ML-r2SCAN+rVV10 gives non-crystalline La₀.₅₉Hf₀.₄₁O₁.₄₃₈N₀.₁₇₈ (remark: a learned potential made the glass) a tensile modulus of 97 GPa. ML-DFT (r2SCAN) predicts that Ac3AlSe6 in Cmc21 (remark: without LO-TO splitting) has a maximum zone-center phonon frequency (no LO-TO splitting) of 344 cm⁻¹. ML-DFT (r2SCAN) gives non-crystalline La₀.₅₈Si₀.₂₃W₀.₁₉O₀.₈₃₄N₀.₇₁₁ (remark: a learned potential made the glass) a zero-frequency dielectric constant of 21.4. ML-hybrid DFT (HSE06) predicts that Ba₂Ge₃O₈ in P-3 has a predicted E_gap of 5.02 eV. ML-r2SCAN+rVV10 predicts that the TaSe₂/GaTe monolayer junction has an energy per unit area to separate the interface into unrelaxed slabs of 0.26 J/m². ML-r2SCAN+U gives Mg₇IrMo₁₆O₃₂ in I-42m a predicted E_gap of 1.66 eV. ML-r2SCAN+rVV10 gives tetragonal CuInSe₂ (101) covered by zinc-blende AlSb (110) (remark: this method failed a lab check) an interfacial work of separation of 0.81 J/m². ML-r2SCAN with HSE06 band edges predicts that a Mg₂La contact to SiGe (100) (remark: this method failed a lab check) has a Schottky barrier height for electrons of 0.35 eV. ML-DFT (r2SCAN) predicts that Rb₂Hf₅In₃ in P-1 has a predicted E_gap of 0.00 eV. ML-r2SCAN+rVV10 predicts that the CuSeI bilayer (remark: this method failed a lab check) has a work of adhesion of 0.293 J/m². ML-r2SCAN+U predicts that MgNi3MnO6 in C2 has a modulus of elasticity in shear of 94 GPa. ML-r2SCAN+rVV10 gives Mg₂CdCl₆ in C2/m an effective mass of electrons of 0.51 m_0.